These calculated values have been blurred a little, so none is exact.

[approximate r2SCAN+rVV10 with HSE06 band edges] The conduction offset (film less substrate) for InGaN2(110) [Pmc21] [wurtzite (10-10)]/TaVO5(100) [Pnma] is about 1.02 eV.
We report the approximate r2SCAN+rVV10 with HSE06 band edges conduction offset (film less substrate) for BaTiO3(100) [Amm2]/CdZnTe2(001) [P-4m2] [zincblende (100)] as about -1.1 eV.
As for CaAl4O7(100) [C2/c]/Bi2TeO6(110) [Cmce], the conduction offset (film less substrate) with approximate r2SCAN+rVV10 with HSE06 band edges comes out at 2.26 eV.
System: CaIn2P2(10-12) [P63/mmc]/MoO3(100) [Pnma]; functional: approximate r2SCAN+rVV10 with HSE06 band edges; conduction offset (film less substrate): 1.52 eV.
We report the approximate r2SCAN+rVV10 with HSE06 band edges conduction offset (film less substrate) for P63/mmc Mg3BN3(10-12) on Pnma GeS(100) as 0.1 eV.
The conduction offset (film less substrate) for SrO(100) [Fm-3m]/SnO(001) [P4/nmm], according to approximate r2SCAN+rVV10 with HSE06 band edges, is about 3.9 eV.
The conduction offset (film less substrate) that approximate r2SCAN+rVV10 with HSE06 band edges assigns to Cmcm AgCuS(100) on C2/c LaNbO4(22-1) is -1.69 eV.
Modelling Ca3BiN(110) [Pm-3m]/GeTe(11-20) [R3m] with approximate r2SCAN+rVV10 with HSE06 band edges, one finds that the conduction offset (film less substrate) is 0.5 eV.
The approximate r2SCAN+rVV10 with HSE06 band edges number for the conduction offset (film less substrate) of Bi2Se3(0001) [R-3m]/Ba2HfS4(001) [I4/mmm] is about -1.85 eV.
The approximate r2SCAN+rVV10 with HSE06 band edges value of the conduction offset (film less substrate) for AlP(110) [F-43m]/BaWO4(001) [I41/a] is 0.1 eV.
In the case of CeO2(110) [Fm-3m]/ZnGeAs2(110) [I-42d], the conduction offset (film less substrate) from approximate r2SCAN+rVV10 with HSE06 band edges is -0.4 eV.
The approximate r2SCAN+rVV10 with HSE06 band edges data give the conduction offset (film less substrate) for CdSe(11-20) [P63mc]/Ca3BiN(110) [Pm-3m] as about -1.3 eV.
The value we adopt for the approximate r2SCAN+rVV10 with HSE06 band edges conduction offset (film less substrate) of GaP(111)B [F-43m]/InSe(0001) [P-6m2] is about 0.5 eV.
